Neural-network predictions for materials that may not exist (not first-principles results)

NiPd4Cu4 [I4/mmm, no. 139] by ML-DFT (r2SCAN) → transport spin polarisation 37 %